Machine-learning estimates, not calculations

## I4/mmm TiAl3(101) on Pnma NiGe(001)
ML-estimated r²SCAN+rVV10 results
work of separation: 3.14 J/m²

## LaMg3(111) on Ir(111)
ML-estimated r²SCAN+rVV10 results
work of separation: 3.85 J/m²

## P63/mmc Nb2GaC(10-10) on Fm-3m Li3Sb(110)
ML-estimated r²SCAN+rVV10 results
remark: this method failed a lab check: work of separation
work of separation: 1.18 J/m²

## Au(100) on CsAuCl3(001)
ML-estimated r²SCAN+rVV10 results
remark: this method failed a lab check: work of separation
work of separation: 0.25 J/m²

## Nb5B6(010) on ZrB12(100)
ML-estimated r²SCAN+rVV10 results
work of separation: 4.33 J/m²

## NdHg(110) on Ni2Ge(100)
ML-estimated r²SCAN+rVV10 results
work of separation: 2.58 J/m²

## Fm-3m Pd(100) on R-3m NaInS2(10-11)
ML-estimated r²SCAN+rVV10 results
remark: this method failed a lab check: work of separation
work of separation: 1.67 J/m²

## VFeSb(110) on CdSnP2(110)
ML-estimated r²SCAN+rVV10 results
work of separation: 2.43 J/m²

## Co2Si(101) on HoRh(110)
ML-estimated r²SCAN+rVV10 results
work of separation: 3.63 J/m²

## Sr3P2O8(01-12) on CaPtO3(110)
ML-estimated r²SCAN+rVV10 results
work of separation: 1.63 J/m²

## PrB6(111) on MgTiO3(0001)
ML-estimated r²SCAN+rVV10 results
remark: this method failed a lab check: work of separation
work of separation: 0.84 J/m²

## Sr2In2O5(100) on AgCoO2(10-10)
ML-estimated r²SCAN+rVV10 results
work of separation: 1.35 J/m²